A fitted model's guesses for known or invented materials

With ML-r²SCAN+rVV10 with HSE06 band edges, we obtain for the orthorhombic BaZnOS(010)/monoclinic ScAl3N4(010) [wurtzite (11-20)] heterojunction a valence offset (film less substrate) of -0.16 eV.

With ML-r²SCAN+rVV10 with HSE06 band edges, we obtain for R-3m LiRhO2(0001) on Pnma Sb2S3(100) a valence offset (film less substrate) of 0.51 eV.

With ML-r²SCAN+rVV10 with HSE06 band edges, we obtain for the orthorhombic BaMgF4(010)/orthorhombic BaSiN2(010) heterojunction a valence offset (film less substrate) of -6.73 eV.

Calculations on the rhombohedral Al2O3(01-12)/rhombohedral CdCN2(11-20) heterojunction with ML-r²SCAN+rVV10 with HSE06 band edges yield a valence offset (film less substrate) of -1.52 eV.

With ML-r²SCAN+rVV10 with HSE06 band edges, we obtain for the cubic MgAl2O4(100)/orthorhombic Sr2PdO3(001) heterojunction a valence offset (film less substrate) of -2.70 eV.

With ML-r²SCAN+rVV10 with HSE06 band edges, we obtain for the vacancy-ordered double perovskite Cs2ZrCl6(110)/orthorhombic Sb2S3(100) heterojunction a valence offset (film less substrate) of -2.43 eV.

Calculations on Fd-3m ZnAl2O4(110) on F-43m AlP(110) with ML-r²SCAN+rVV10 with HSE06 band edges yield a valence offset (film less substrate) of -2.64 eV.

With ML-r²SCAN+rVV10 with HSE06 band edges, we obtain for the monoclinic Y2MoO6(100)/tetragonal TeO2(100) heterojunction a valence offset (film less substrate) of -0.08 eV.